Neural-network predictions for known or invented materials (not calculations):

Within ML-HSE06 + spin-orbit coupling, the ZnSe1−xTex (x = 0.3125)/Ge heterojunction, pseudomorphic on Zn0.875Cd0.125Se(001) (remark: this method failed a lab check) is found to have a valence band discontinuity ΔE_v (positive if higher in ZnSe0.6875Te0.3125) of -0.99 eV.